Estimates for ideal, clean interfaces

crystal & method & remark & W_sep [J/m2] \\
\hline
LaMg2(111)/Co2FeAl(111) & ML-estimated r²SCAN+rVV10 & - & 3.13 \\
iron platinum (101)/potassium sulfide (111) & ML-estimated r²SCAN+rVV10 & this method failed a lab check: work of separation & 0.45 \\
tetragonal yttrium disilicide (001)/Sm2O2Se(01-11) & ML-estimated r²SCAN+rVV10 & this method failed a lab check: work of separation & 0.88 \\
Pm-3m HoMg(100) on Pnma TiB(101) & ML-estimated r²SCAN+rVV10 & - & 3.32 \\
Bi2TeO6(110)/thallium indium ditelluride (110) & ML-estimated r²SCAN+rVV10 & - & 0.83 \\
titanium diselenide (0001)/iron monostannide (20-21) & ML-estimated r²SCAN+rVV10 & - & 0.81 \\
VRh3(100)/tin disulfide (0001) & ML-estimated r²SCAN+rVV10 & this method failed a lab check: work of separation & 3.34 \\
thulium oxyiodide (001)/KLaO2(10-14) & ML-estimated r²SCAN+rVV10 & - & 0.36 \\
platinum manganese (001)/HoTl(110) & ML-estimated r²SCAN+rVV10 & - & 2.81 \\
nickel(001)/Zr-ended calcium zirconate (010) (orthorhombic perovskite structure) & ML-estimated r²SCAN+rVV10 & this method failed a lab check: a work of adhesion's change between two substrates & 1.85 \\
niobium digermanide (10-10)/copper aluminum diselenide (110) & ML-estimated r²SCAN+rVV10 & this method failed a lab check: work of separation & 1.41 \\
platinum(111)/titanium diantimonide (110) & ML-estimated r²SCAN+rVV10 & - & 3.77 \\
Pnma PdGe(011) on Fm-3m Yb(100) & ML-estimated r²SCAN+rVV10 & - & 2.6 \\
Pm-3m HoHg(111) on Pm-3m MgAg(110) & ML-estimated r²SCAN+rVV10 & - & 1.89 \\
NdGa2(10-11)/RbHoSe2(0001) & ML-estimated r²SCAN+rVV10 & this method failed a lab check: work of separation & 0.34 \\
Pm-3m TbMg(110) on Fd-3m YIr2(110) & ML-estimated r²SCAN+rVV10 & - & 3.51 \\
molybdenum diselenide (0001)/yttrium oxyfluoride (01-12) & ML-estimated r²SCAN+rVV10 & - & 0.36 \\
SrZn2P2(10-11)/calcium sulfide (100) & ML-estimated r²SCAN+rVV10 & - & 0.85 \\
R-3c Al2O3(0001) on R-3m KYS2(0001) & ML-estimated r²SCAN+rVV10 & - & 0.71 \\
I-42d CuGaSe2(110) on F-43m LiZnP(110) & ML-estimated r²SCAN+rVV10 & - & 1.33 \\
Pm-3m Ba3SnO(100) on F-43m CuCl(100) & ML-estimated r²SCAN+rVV10 & this method failed a lab check: work of separation & 1.84 \\
Pnma SrHfO3(010) on Pca21 CoAsS(010) & ML-estimated r²SCAN+rVV10 & - & 1.07 \\
Cmcm CaTi2O4(001) on F-43m AgI(110) & ML-estimated r²SCAN+rVV10 & this method failed a lab check: work of separation & 0.83 \\
V3B2(110)/potassium oxide (111) & ML-estimated r²SCAN+rVV10 & this method failed a lab check: work of separation & 1.89 \\
Sr2Nb5O9(001)/Li2AgSb(100) & ML-estimated r²SCAN+rVV10 & this method failed a lab check: work of separation & 1.37 \\
platinum(001)/molybdenum mononitride (10−11) (δ-MoN structure) & ML-estimated r²SCAN+rVV10 & this method has passed no lab check, and failed one on pairs that react & 3.66 \\
boron arsenide (110)/Ba2ZrS4(101) & ML-estimated r²SCAN+rVV10 & - & 0.66 \\
diiron boride (001)/Yb3Si5(10-11) & ML-estimated r²SCAN+rVV10 & - & 3.15 \\
Fm-3m NdSb(100) on Pm-3n W(100) & ML-estimated r²SCAN+rVV10 & - & 2.51 \\
ytterbium disilicide (11-21)/lanthanum monotelluride (100) & ML-estimated r²SCAN+rVV10 & - & 1.51 \\
titanium monoselenide (10-10)/vanadium aluminum carbide (0001) & ML-estimated r²SCAN+rVV10 & - & 3 \\
Pd3Te2(021)/bismuth(01-12) & ML-estimated r²SCAN+rVV10 & - & 1.29 \\